# Estimates from a network trained on simulations for known or invented materials (not simulated directly)

| formula | space group | method | E_vac − E_VBM [eV] |
|---|---|---|---|
| BeSr2Ge2O7(100) | #113 | ML-DFT (r2SCAN) | 6.30 |